Estimates, from a fitted model

Hi all, just a reminder that the ML-estimated total thermal conductivity of gold triiodide (AuI3) is 0.0089 W/(cm K).